Surrogate-model predictions

At the estimated r2SCAN+rVV10 level, P42/mnm IrO2(100) on Cmcm Sr2Ta2O7(010) (remark: this method failed a lab check: work of separation) shows a work of separation of 0.89 J/m². At the estimated r2SCAN+rVV10 level, P21 Te2O5(100) on C2/c Y2SiO5(11-1) shows a work of separation of 1.49 J/m². According to estimated r2SCAN+rVV10, YPt2(111) [Fd-3m] deposited on HfO2(111) [Fm-3m] (remark: this method failed a lab check: work of separation) has a work of separation of 1.58 J/m². At the estimated r2SCAN+rVV10 level, SrTl(111) [Pm-3m] deposited on AuZn(100) [Pm-3m] shows a work of separation of 1.99 J/m². At the estimated r2SCAN+rVV10 level, SnSe(010) [Cmcm] deposited on SrAs(10-10) [P-62m] shows a work of separation of 0.86 J/m². At the estimated r2SCAN+rVV10 level, IrSi(011) [Pnma] deposited on Cr2AlC(0001) [P63/mmc] shows a work of separation of 4.28 J/m². According to estimated r2SCAN+rVV10, PdSb2(100) [Pa-3] deposited on HfIr3(100) [Pm-3m] has a work of separation of 3.19 J/m². At the estimated r2SCAN+rVV10 level, Nb3Au(100) [Pm-3n] deposited on NaCl(100) [Fm-3m] (remark: this method failed a lab check: work of separation) shows a work of separation of 0.63 J/m². At the estimated r2SCAN+rVV10 level, Fm-3m KI(100) on R-3c InF3(10-14) shows a work of separation of 0.71 J/m². According to estimated r2SCAN+rVV10, PrHg(110) [Pm-3m] deposited on TaN(10-11) [P-6m2] has a work of separation of 2.87 J/m². At the estimated r2SCAN+rVV10 level, LaAlO3(01-12) [R-3c] deposited on BiOCl(001) [P4/nmm] shows a work of separation of 0.44 J/m². According to estimated r2SCAN+rVV10, P63/mmc MnAs(10-10) on Fm-3m PbS(111) (remark: this method failed a lab check: work of separation) has a work of separation of 0.38 J/m². According to estimated r2SCAN+rVV10, Ru(0001) on ZrSi(210) (FeB structure) (remark: this method has passed no lab check, and failed one on pairs that react) has a work of separation of 4.05 J/m². At the estimated r2SCAN+rVV10 level, CoGe2(110) [Cmce] deposited on Sr(10-11) [P63/mmc] shows a work of separation of 2.2 J/m². At the estimated r2SCAN+rVV10 level, I4/m Zr5Te4(100) on Pm-3m TmTl(110) shows a work of separation of 1.25 J/m². According to estimated r2SCAN+rVV10, P4/nmm TaMoN(001) on P4/nmm ZrSiS(001) has a work of separation of 1.13 J/m². According to estimated r2SCAN+rVV10, Ti2GaN(0001) [P63/mmc] deposited on Hf3AlN(010) [Cmcm] has a work of separation of 4.15 J/m². At the estimated r2SCAN+rVV10 level, C2/m NbAs2(20-1) on Aem2 Bi2TeO5(100) (remark: this method failed a lab check: work of separation) shows a work of separation of 0.53 J/m². According to estimated r2SCAN+rVV10, MgAu(110) [Pm-3m] deposited on FeSn(0001) [P6/mmm] has a work of separation of 2.32 J/m². At the estimated r2SCAN+rVV10 level, P-62m TaN(10-10) on I41md TaAs(101) shows a work of separation of 3.17 J/m². According to estimated r2SCAN+rVV10, BaAg2(011) [Imma] deposited on PdHg(101) [P4/mmm] has a work of separation of 1.54 J/m². According to estimated r2SCAN+rVV10, Fe(110) [Im-3m] deposited on Rb2PtS2(011) [Immm] (remark: this method failed a lab check: work of separation) has a work of separation of 0.46 J/m². At the estimated r2SCAN+rVV10 level, RhTe(10-10) [P63/mmc] deposited on Sr2ZnN2(001) [I4/mmm] (remark: this method failed a lab check: work of separation) shows a work of separation of 0.61 J/m². According to estimated r2SCAN+rVV10, HfRu(111) [Pm-3m] deposited on Ge(111) [Fd-3m] (remark: this method failed a lab check: work of separation) has a work of separation of 3.34 J/m².